Within ML-r²SCAN, NaSr3SiS3 in Pban is found to have an electron effective mass of 0.62 m₀.